Rough figures, taken from calculations and perturbed at random.

The value we adopt for the approximate r2SCAN+rVV10 with HSE06 band edges valence band lineup (PtSeTe measured from WSSe) of a WSSe/PtSeTe heterobilayer (remark: this method failed a lab check: barrier for holes) is 0.53 eV.
With the approximate DFT-HSE06 functional, the E_seg (relative to bulk Si₀.₇₅Ge₀.₂₅) for an interfacial B_Ge or B_Si defect in the Si₀.₇₅Ge₀.₂₅/Si(001) heterostructure (at a coverage of 1.69 × 10¹⁴ atoms cm⁻²) (remark: the alloy is an ordered stand-in) works out to about -0.01 eV.
Our approximate HSE06 + spin-orbit coupling estimate of the electron barrier height shift for B substituting for Si in atomic plane 3 of the interface between amorphous Ti₀.₅₀(Si,Ge)0.50 and Si₀.₅Ge₀.₅ (site 1, coordinated by 2 Ge and 2 Si, sample 6) is 0.32 eV.
If you need the migration barrier in all three dimensions for K interstitial migration in zincblende GaSb (charge state +1), approximate DFT-HSE06 gives 1.3 eV.
Approximate HSE06 + spin-orbit coupling | the junction between In₀.₁₂₅Ga₀.₈₇₅As₀.₃₇₅P₀.₆₂₅ and AlₓGa₁₋ₓP (x = 0.3125), pseudomorphic on In₀.₀₆₂₅Al₀.₉₃₇₅P(110) | valence band lineup (In₀.₁₂₅Ga₀.₈₇₅As₀.₃₇₅P₀.₆₂₅ measured from Al₀.₃₁₂₅Ga₀.₆₈₇₅P) | 0.47 eV
With the approximate r2SCAN (VASP, relaxed, force limit: 0.01) functional, the electron barrier height shift for S substituting for Si in atomic plane 1 of the interface between amorphous Ti₀.₅₀(Si,Ge)0.50 and Si₀.₅Ge₀.₅ (site 1, coordinated by 2 Ge and 2 Si, sample 11) works out to 0.0 eV.
When Ti on Zr's site next to a vacancy of Zr in monoclinic ZrO2 (P21/c) (remark: the host may rearrange around Ti_Zr–v_Zr(-2); Ti_Zr–v_Zr can rearrange into a lower defect) is treated with approximate DFT-HSE06, the metastable E_CBM - E(2-/-) is about 3.51 eV.
The approximate DFT-r2SCAN number for the single-vacancy formation energy of the Ge–vacancy pair moving on the Ru sublattice in hcp Ru is 2.6 eV.
The table lists the approximate HSE06 + spin-orbit coupling segregation energy relative to the bulk for the sulfur impurity occupying silicon site 3 in plane 3, surrounded by 4 Si, at an amorphous Hf₀.₅₀Si₀.₅₀ contact on silicon (sample 4) as -1.29 eV.
Question: For Pm-3m MgPd(110) on F-43m AlSb(110) (remark: this method failed a lab check: a barrier's change between two metals on one substrate), what is the EF − Ev at the interface in approximate r2SCAN+rVV10 with HSE06 band edges? Answer: about -0.16 eV.
